Machine-learning estimates for known or invented materials.

When MnGeSi2 (C2/m, No. 12) is calculated with ML-r²SCAN, quasi-harmonic to first order, the αV/3 at 300 K (r2SCAN) is 9.9 ×10⁻⁶ K⁻¹. We ran ML-r2SCAN on KIr2 (Fm-3m, No. 225) and found that its mean linear CTE at 300 K is 14.1 ×10⁻⁶ K⁻¹. We ran ML-r²SCAN, quasi-harmonic to first order on Y3RhSi8 (Pm-3m, No. 221) and found that its αV/3 at 300 K (r2SCAN) is 11.8 ×10⁻⁶ K⁻¹. We ran ML-r²SCAN+rVV10 on ordered GeTe0.5Se0.5 (Pm, No. 6) and found that its mean linear CTE at 300 K is 12.7 ×10⁻⁶ K⁻¹. We ran ML-r2SCAN on Y4Hf3Zn3Ni2Rh2 (C2/m) and found that its mean linear CTE at 300 K is 10.6 ×10⁻⁶ K⁻¹. We ran ML-r2SCAN on V2IrGa (Fm-3m) and found that its mean linear CTE at 300 K is 8.8 ×10⁻⁶ K⁻¹. When NdPdGa (P4/mmm, No. 123) is calculated with ML-r²SCAN, quasi-harmonic to first order, the αV/3 at 300 K (r2SCAN) is 13.8 ×10⁻⁶ K⁻¹. When KTi2V3S8 (Cm) is calculated with ML-r²SCAN, quasi-harmonic to first order, the αV/3 at 300 K (r2SCAN) is 13.6 ×10⁻⁶ K⁻¹. We ran ML-r²SCAN, quasi-harmonic to first order on MgZr4Zn2Ir2O (Fm-3m, No. 225) and found that its αV/3 at 300 K (r2SCAN) is 9.5 ×10⁻⁶ K⁻¹. We ran ML-r²SCAN, quasi-harmonic to first order on MoC (P6_3/mmc, No. 194) and found that its αV/3 at 300 K (r2SCAN) is 4.5 ×10⁻⁶ K⁻¹. When Ba9In3Hg2P13 (I4_1/a, No. 88) is calculated with ML-r²SCAN, quasi-harmonic to first order, the αV/3 at 300 K (r2SCAN) is 13.6 ×10⁻⁶ K⁻¹. We ran ML-r²SCAN, quasi-harmonic to first order on Os15RhSi16 (R3, No. 146) and found that its αV/3 at 300 K (r2SCAN) is 4.1 ×10⁻⁶ K⁻¹. When Li4Sc3Sb4 (Immm, No. 71) is calculated with ML-r²SCAN, quasi-harmonic to first order, the αV/3 at 300 K (r2SCAN) is 17.5 ×10⁻⁶ K⁻¹. We ran ML-r²SCAN, quasi-harmonic to first order on Ba4PdPt3Si4 (P-6m2, No. 187) and found that its αV/3 at 300 K (r2SCAN) is 12.4 ×10⁻⁶ K⁻¹. When Ni2MnSi (Fm-3m, No. 225) is calculated with ML-r2SCAN, the mean linear CTE at 300 K is 13.0 ×10⁻⁶ K⁻¹. When Nb2Ge (I-4, No. 82) is calculated with ML-r²SCAN, quasi-harmonic to first order, the αV/3 at 300 K (r2SCAN) is 6.8 ×10⁻⁶ K⁻¹.